Estimates, from a fitted model

# ML-estimated band-gap energy [eV]; ML-estimated rigidity modulus [GPa]; ML-estimated high-frequency dielectric constant; ML-estimated melting point [K]; ML-estimated Debye temperature θ_D [K]
Sr2AgSe3: 1.73 22.9 6.5 1450 216
K2Sn3CdO8: 3.40 43.2 3.26 1585 367
Na2.7K0.3Ca3InP4: 1.79 24.7 6.7 1352 332
ZnHg7S8: 1.25 16.2 7.9 1049 165
Ce0.75Nd2.25Mg0.5GeS7: 2.01 31.0 6.0 1590 297
Na0.85Cu0.15SbP2S6: 1.95 10.2 5.8 752 213
Cs3La1.15Sb0.85Cl9: 3.83 7.6 3.02 934 153
GdO5TlW: 3.24 37.8 4.84 1451 272
Ba6Al3.85Bi0.15B14O33: 4.02 29.4 2.77 1377 369
Ga0.1In0.9As: 0.48 29.6 12.2 1143 248
RbH5S2O6N2: 6.56 9.6 2.31 535 284
BaBiKTe3: 0.83 13.4 9.2 1124 149
Ag9Ho2Dy6Rb3S18: 2.27 25.9 6.0 1410 231
Zn2Si0.98Ge0.02O4: 5.57 38.6 2.79 1773 440
Al4Ba5S7Se4: 3.44 19.4 4.59 1468 225
Ga2C9O12: 5.45 5.3 2.11 431 212
Al32Ir6S21: 1.83 48.5 8.5 1617 389
Sc7Rb3Li4O14 (space group P3_121): 5.55 53 3.35 1921 509
CuAl0.41Ga0.59Te2: 1.53 24.9 8.8 1142 229
K3AlH6: 4.07 14.8 2.95 804 378
Mg2BaN2: 2.32 59 5.6 1592 447
Zn0.7608Hg0.1902Cu0.0141S: 2.35 27.9 5.6 1521 281
Tl4PbBr6: 2.81 7.7 5.4 634 109
Ba2MnAg1.86Se1.94S0.06O2 (space group I4/mmm): 1.23 31.8 6.7 1469 213